Ba3IrIn2 (C2/c); ML-DFT (r2SCAN) (remark: without LO-TO splitting); highest-frequency Γ mode without LO–TO splitting 175 1/cm
TiFeIrAl (F-43m); ML-DFT (r2SCAN) (remark: without LO-TO splitting); highest-frequency Γ mode without LO–TO splitting 345 1/cm
LiCdAgGeS4 (P1); ML-DFT (r2SCAN) (remark: without LO-TO splitting); highest-frequency Γ mode without LO–TO splitting 409 1/cm
BaMgAlInB2O8 (#26); ML-DFT (r2SCAN) (remark: without LO-TO splitting); highest-frequency Γ mode without LO–TO splitting 1234 1/cm